At the ML-r²SCAN level, the (10-17) facet of tetratin triphosphide (Sn4P3) in R-3m shows a work function of 4.3 eV.
At the ML-r2SCAN+rVV10 level, tetragonal Nb5Ge3 (110)/cubic TaN (100) (remark: this method failed a lab check) shows a work of separation of 3.2 J/m².
According to an ML model of the study of a defect (r2SCAN+rVV10, against HSE06's band edges), interstitial yttrium (Y_i) in Ag1 In1 S1 Te1 in I2_12_12_1 (remark: further charges may be stable) has a defect's formation energy in mid-gap, under the growth that favours it of 2.8 eV.
At the ML-r2SCAN+rVV10 level, C2 Na1 Nd1 O6 in Pmc2_1 shows an electron effective mass of 1.8 m_e.
At the ML-HSEsol level, magnesium silicon arsenide (MgSiAs2) in C222 (remark: without LO-TO splitting) shows a highest zone-center phonon of 418 cm-1.
According to ML-r²SCAN, O3 Sn2 V14 in C2/m has a shear modulus of 89 GPa.
At the ML-r2SCAN+rVV10 with HSE06 band edges level, Sb (01-12)/1L-GeS (remark: this method failed a lab check) shows an electron barrier of 1.1 eV.
At the ML-RPBE level, the (001) facet of zinc gallate (ZnGa2O4) in P2_1 shows an adsorption energy of H by RPBE of -0.1 eV.
At the ML-r2SCAN+rVV10 level, At2 O14 S5 Sc2 U1 in P-1 shows a formation energy of -2.0 eV/atom.
According to ML-r²SCAN, lithium amide (LiNH2) in I-4 has a static dielectric constant of 5.2.
At the ML-r2SCAN with HSE06 band edges level, a Pd2B contact to ZnO (10-10) (remark: this method failed a lab check) shows an electron barrier of 0.0 eV.
At the ML model of a dielectric-dependent hybrid + SOC level, K0.5Ag0.5TaO3/Na0.5Ag0.5TaO3 on LaLuO3(001) (remark: this method failed a lab check) shows an electron barrier from the first layer into the second of 0.1 eV.
At the ML-HSE06 + SOC level, InxAl1−xP (x = 0.75)/Si, coherently strained to (110)-oriented Ge (remark: this method failed a lab check) shows an electron barrier from the first layer into the second of -0.5 eV.
According to ML-r2SCAN+rVV10, Mo5H4CuF3N2O3S in C2/c has a hole mass of 4 m_e.
According to ML-r2SCAN+rVV10, Ce1 Cl2 F2 H2 Rb1 in P-1 has a hole mass of 48 m_e.
According to ML-r2SCAN+rVV10, Zn (0001)/Pt2Si (100) (remark: this method failed a lab check) has a work of separation of 2.2 J/m².